Surrogate-model predictions

Formula	Method	Remark	Work of separation (WoS) [J/m2]
niobium phosphide (103) (I4$_1$md)/gold(110) (Fm$\bar{3}$m) interface	ML-estimated r2SCAN+rVV10	-	2.01
Pa-3 PdSb2(100) on P42/ncm AuBr(001)	ML-estimated r2SCAN+rVV10	this method failed a lab check: work of separation	0.31
LuPd(100) (Pm$\bar{3}$m)/magnesium oxide (100) (Fm$\bar{3}$m) interface	ML-estimated r2SCAN+rVV10	this method failed a lab check: work of separation	0.89
Sc$_3$InN(100) (Pm$\bar{3}$m)/gallium nitride (110) (F$\bar{4}$3m) interface	ML-estimated r2SCAN+rVV10	this method failed a lab check: work of separation	2.94
tantalum iridium telluride (001) (Pmn2$_1$)/yttrium monosilicide (010) (Cmcm) interface	ML-estimated r2SCAN+rVV10	-	1.22
Im-3m Li(110) on P-4m2 Ga2AsP(112) [zincblende (110)]	ML-estimated r2SCAN+rVV10	this method failed a lab check: work of separation	1.74
yttrium oxide (110) (Ia$\bar{3}$)/Cu$_3$VS$_4$(110) (P$\bar{4}$3m) interface	ML-estimated r2SCAN+rVV10	-	1.06
LaPt$_2$(100) (Fd$\bar{3}$m)/copper(110) (Fm$\bar{3}$m) interface	ML-estimated r2SCAN+rVV10	-	2.73